Within ML-r2SCAN+rVV10, ML bismuth telluride contacted by arsenic (01-12) is found to have a unrelaxed work of separation of 0.3 J/m².